Estimates, from a fitted model

Columns: ML-estimated E_g [eV]; ML-estimated heat conductivity [W/(m K)]; ML-estimated atomic volume [Å³]; ML-estimated characteristic Debye temperature [kelvin]
Cs2MgGe is 0.75 0.85 43.5 119
NaH6IrO5 is 3.10 1.89 8.65 372
Rb2TiBr2Cl4 is 1.95 0.58 29.1 160
YbScAs2O8 is 4.10 5.3 12.22 478
EuCdSnS4 is 2.22 1.27 25.2 223
Rb6Ba4Cu10.2K1.8Se13 is 1.83 0.63 26.6 205
Cu3Bi6O10I is 1.84 0.91 17.40 213
BaMg0.95Sr0.05F4 is 9.52 1.94 14.54 351
RbBa2Cl5 is 7.56 0.93 31.4 197
MgTe0.01Se0.99 is 4.65 4.15 20.8 365
Bi2Te0.76Se2.24 is 0.26 0.99 29.8 176
Lu0.7Ho0.3VO4 is 3.66 6.3 13.03 409
CeTbTe3 is 0.66 0.81 31.9 188
CsMg0.13W1.87O6 is 3.33 1.82 15.62 290
BaFeSeS is 0.75 1.44 26.0 233
CsLiZrSe3 is 1.55 0.75 27.8 190